Machine-learning estimates for known or invented materials (not simulated directly).

ML-r²SCAN with HSE06 band edges predicts that an As-on-Sb substitution in lithium orthoantimonate (Li3SbO4) [#13] (defect formation energy minimized over growth conditions) (remark: further charges may be stable) has a formation energy with the Fermi level at midgap of 0.28 eV.
an ML model of the study of a defect (r²SCAN, against HSE06's band edges) gives a Mg-on-Zr substitution in Zr3Pt3Sb4 [#220] (remark: further charges may be stable) an E_form (mid-gap Fermi level, growth conditions favoring the defect) of 1.14 eV.
an ML model of the study of a defect (r²SCAN, against HSE06's band edges) gives interstitial N in ZnO [Fm-3m] (remark: further charges may be stable) an E_form (mid-gap Fermi level, growth conditions favoring the defect) of 5.44 eV.
ML-r²SCAN with HSE06 band edges predicts that a Ho-on-Mn substitution in Nd3MnGaS7 [#173] (defect formation energy minimized over growth conditions) (remark: further charges may be stable) has a formation energy with the Fermi level at midgap of 0.57 eV.
an ML model of the study of a defect (r²SCAN, against HSE06's band edges) predicts that a W-on-Ga substitution in Sr3Ga2P4 [#15] (remark: further charges may be stable) has an E_form (mid-gap Fermi level, growth conditions favoring the defect) of 2.12 eV.
ML-r²SCAN with HSE06 band edges gives a N-on-O substitution in Ba2ScTaO6 [#225] (defect formation energy minimized over growth conditions) (remark: further charges may be stable) a formation energy with the Fermi level at midgap of 1.46 eV.
ML-r²SCAN+rVV10 with HSE06 band edges predicts that a Sb-on-Te substitution in BaGeTe2 [#160] (defect formation energy minimized over growth conditions) (remark: further charges may be stable) has a formation energy with the Fermi level at midgap of 0.74 eV.
ML-r²SCAN+rVV10 with HSE06 band edges predicts that a Ba-on-Au substitution in Na2AuSb [#63] (defect formation energy minimized over growth conditions) (remark: further charges may be stable) has a formation energy with the Fermi level at midgap of 2.12 eV.